ML-r2SCAN+rVV10 predicts that a neutral Se vacancy in As2Te2Se (P21/c) (Se-rich) has a defect formation energy of 1.44 eV.

ML-r2SCAN+rVV10 predicts that orthorhombic AgCrZrS4 (Imma, #74) has a hole mass of 0.79 m_e.

ML-DFT-r2SCAN gives monoclinic AgHfO(VO4) (C2/c, #15) (remark: without LO-TO splitting) a top optical phonon of 932 cm⁻¹.

ML-DFT-r2SCAN predicts that the a-HfSiO4/Co3Cd interface (remark: a learned potential made the glass) has a unrelaxed work of separation of 0.48 J/m².

ML-r2SCAN+rVV10 gives Mg(10-10)/ML antimonene a unrelaxed work of separation of 0.63 J/m².

ML-PBEsol+U predicts that rhombohedral TiSi2Ni6O12 (R-3, #148) has an electronic permittivity of 4.92.

ML-DFT-r2SCAN predicts that monoclinic ordered Ga0.75In0.25N (Cm, #8) has a mean linear thermal expansion at 300 K of 4.0 ppm/K.

ML-r2SCAN+rVV10 predicts that the (11-20) surface of MgTe (P63/mmc) has an ionization potential of 5.25 eV.

ML-DFT-HSE06 predicts that amorphous As4Ge5Al4Te87 (remark: a learned potential made the glass) has a predicted gap without tail states of 1.19 eV.

ML-r2SCAN, averaged at 300 K, over all directions gives monoclinic Ba2In6GeTe4Se8 (C2/m, #12) a mean hole mass of 1.88 mₑ.

ML-r2SCAN, quasi-harmonic to first order predicts that Y2Gd2C3 (C2/m) has a mean linear thermal expansion at 300 K by r2SCAN of 8.0 10⁻⁶/K.

ML-r2SCAN+rVV10 predicts that cubic (H3O)SbF6 (I213, #199) has a shear modulus of 10.1 GPa.